Estimates for ideal, clean interfaces

the orthorhombic HfSi2 (021)/hexagonal Sr (10-10) interface was studied in estimated r2SCAN+rVV10, where its work per unit area to separate the interface into two free surfaces equals 1.96 J/m2. Within estimated r2SCAN+rVV10, the tetragonal Pd4S (110)/FeB-type ZrGe (010) interface is found to have a work per unit area to separate the interface into two free surfaces of 4.31 J/m2. the CsCl-type TiRe (111)/trigonal Co2AlSi2 (0001) interface was studied in estimated r2SCAN+rVV10, where its work per unit area to separate the interface into two free surfaces equals 4.8 J/m2. the tetragonal MoO2 (100)/orthorhombic Si2N2O (110) interface was studied in estimated r2SCAN+rVV10 (remark: this method failed a lab check: work of separation), where its work per unit area to separate the interface into two free surfaces equals 2.92 J/m2. Within estimated r2SCAN+rVV10, the hexagonal Dy (10-11)/α-Tl (10-11) interface is found to have a work per unit area to separate the interface into two free surfaces of 1.95 J/m2. Within estimated r2SCAN+rVV10, the defect chalcopyrite ZnIn2Se4 (100)/orthorhombic Sr2Nb2O7 (010) interface is found to have a work per unit area to separate the interface into two free surfaces of 0.21 J/m2. the hexagonal TlInS2 (0001)/monoclinic Y2Si2O7 (110) interface was studied in estimated r2SCAN+rVV10, where its work per unit area to separate the interface into two free surfaces equals 0.28 J/m2. the rhombohedral LiPb (11-20)/D8m W5Si3 (101) interface was studied in estimated r2SCAN+rVV10, where its work per unit area to separate the interface into two free surfaces equals 1.75 J/m2. the hexagonal Co (0001)/tetragonal Sr4As2O (001) interface was studied in estimated r2SCAN+rVV10 (remark: this method failed a lab check: work of separation), where its work per unit area to separate the interface into two free surfaces equals 1.15 J/m2. P4/nmm SrHBr(001) on I41/amd ScPO4(110) was studied in estimated r2SCAN+rVV10, where its work per unit area to separate the interface into two free surfaces equals 0.27 J/m2. Within estimated r2SCAN+rVV10, the tetragonal XeIF7 (001)/triclinic HfZrO4 (001) [baddeleyite (001)] interface is found to have a work per unit area to separate the interface into two free surfaces of 0.37 J/m2. Within estimated r2SCAN+rVV10, the hexagonal MoC (11-20)/delafossite PtCoO2 (0001) interface is found to have a work per unit area to separate the interface into two free surfaces of 6.24 J/m2. the tetragonal CuMnAs (001)/orthorhombic PtGeSe (010) interface was studied in estimated r2SCAN+rVV10 (remark: this method failed a lab check: work of separation), where its work per unit area to separate the interface into two free surfaces equals 1.89 J/m2. Within estimated r2SCAN+rVV10, the orthorhombic YGe3 (010)/body-centered cubic W (100) interface is found to have a work per unit area to separate the interface into two free surfaces of 4.34 J/m2. the orthorhombic ZrGe2 (010)/cubic HgF2 (100) interface was studied in estimated r2SCAN+rVV10 (remark: this method failed a lab check: work of separation), where its work per unit area to separate the interface into two free surfaces equals 3.91 J/m2. Within estimated r2SCAN+rVV10, the A15 W (100)/orthorhombic K2PtS2 (001) interface (remark: this method failed a lab check: work of separation) is found to have a work per unit area to separate the interface into two free surfaces of 0.79 J/m2. the hexagonal NiSb (10-10)/HfO2 (011) [Pbca] interface was studied in estimated r2SCAN+rVV10 (remark: this method failed a lab check: work of separation), where its work per unit area to separate the interface into two free surfaces equals 0.7 J/m2. Within estimated r2SCAN+rVV10, Fm-3m Au(110) on Im-3m V(110) is found to have a work per unit area to separate the interface into two free surfaces of 3.97 J/m2. the orthorhombic In4Te3 (010)/orthorhombic Rb2ZnCl4 (010) interface was studied in estimated r2SCAN+rVV10, where its work per unit area to separate the interface into two free surfaces equals 0.21 J/m2. Within estimated r2SCAN+rVV10, the K2NiF4-type Ba2ZrS4 (001)/cubic In2O3 (100) interface is found to have a work per unit area to separate the interface into two free surfaces of 1.41 J/m2. Within estimated r2SCAN+rVV10, Fm-3m Ag(111) on Pm-3n Mo3Ga(100) is found to have a work per unit area to separate the interface into two free surfaces of 2.78 J/m2. the tetragonal CdSnP2 (110)/tetragonal AgInS2 (110) interface was studied in estimated r2SCAN+rVV10, where its work per unit area to separate the interface into two free surfaces equals 1.32 J/m2. Within estimated r2SCAN+rVV10, the cubic CoGa (110)/CaF2-type NiSi2 (111) interface is found to have a work per unit area to separate the interface into two free surfaces of 2.57 J/m2. Within estimated r2SCAN+rVV10, Pd (001)/YVO4 (110) (zircon structure) (remark: this method failed a lab check: a work of adhesion's change between two substrates) is found to have a reversible work per unit area to separate the interface into two free surfaces of 0.98 J/m2. the orthorhombic FeSe2 (001)/α-NaFeO2-type KBiS2 (11-20) interface was studied in estimated r2SCAN+rVV10, where its work per unit area to separate the interface into two free surfaces equals 0.5 J/m2. Within estimated r2SCAN+rVV10, the rhombohedral Ga2O3 (01-12)/orthorhombic CrSBr (001) interface is found to have a work per unit area to separate the interface into two free surfaces of 0.33 J/m2. the cubic YIr2 (111)/orthorhombic Ti6Ge5 (110) interface was studied in estimated r2SCAN+rVV10, where its work per unit area to separate the interface into two free surfaces equals 4.27 J/m2. Within estimated r2SCAN+rVV10, the hexagonal Zr5Al3C (10-10)/cubic TaIr3 (100) interface is found to have a work per unit area to separate the interface into two free surfaces of 5.64 J/m2. the hexagonal Mg (10-10)/rhombohedral KHoS2 (0001) interface was studied in estimated r2SCAN+rVV10 (remark: this method failed a lab check: work of separation), where its work per unit area to separate the interface into two free surfaces equals 0.2 J/m2. Within estimated r2SCAN+rVV10, the ζ-Fe2N-type V2C (110)/cubic NdSe (100) interface is found to have a work per unit area to separate the interface into two free surfaces of 2.45 J/m2. Within estimated r2SCAN+rVV10, the orthorhombic Nb2B3 (010)/orthorhombic LaGaO3 (001) interface (remark: this method failed a lab check: work of separation) is found to have a work per unit area to separate the interface into two free surfaces of 2.85 J/m2. the rhombohedral Bi4Se3 (0001)/hexagonal BaAg5 (10-10) interface was studied in estimated r2SCAN+rVV10, where its work per unit area to separate the interface into two free surfaces equals 1.35 J/m2.